| Crystal | Space group | Method | Result |
|---|---|---|---|
| Rb2NaVBr6 | #12 | ML-r2SCAN+U and HSE06 | optical permittivity ε_opt 3.08 |
| CsAc4Co2Te2Se6 | #2 | ML-HSE06 | optical permittivity ε_opt 6.16 |
| Ca2CoTeO6 | #14 | ML-r2SCAN+U and HSE06 | optical permittivity ε_opt 3.77 |
| TmY15O24 | C2 | ML-r2SCAN | optical permittivity ε_opt 3.75 |
| CdSeO4 | #31 | ML-HSE06 | optical permittivity ε_opt 3.04 |
| ThSnC2O8 | #9 | ML-PBE0 | optical permittivity ε_opt 3.09 |
| Sr4BiAsO | I4mm | ML-HSE06, on the structure from r2SCAN | ion-clamped dielectric constant from the HSE06 hybrid functional 7.00 |
| Pt3IrO8 | #186 | ML-HSE06 | optical permittivity ε_opt 8.6 |
| AgMgVO4 | Pnma | ML-HSE06, on the structure from r2SCAN+U | optical permittivity ε_opt 4.01 |
| YCo5O9 | Cm | ML-HSE06 | optical permittivity ε_opt 5.85 |
| Na15Zr8TlF48 | #162 | ML-HSE06 | optical permittivity ε_opt 2.09 |
| K4MnAs2F14 | #2 | ML-HSE06 | optical permittivity ε_opt 2.00 |